Properties predicted by machine learning (not calculations):

| Crystal | Symmetry | Theory | Cohesive energy (E_coh) [eV per atom] |
|---|---|---|---|
| cubic CrOs2Ta | Fm-3m | ML-r²SCAN | 7.08 |
| monoclinic Ag3AuCl6 | P2_1/c | ML-r²SCAN | 2.53 |
| monoclinic AlP3Rb | P2_1/c | ML-r²SCAN | 3.43 |
| Al2SnTe | P-4m2 | ML-r²SCAN | 3.31 |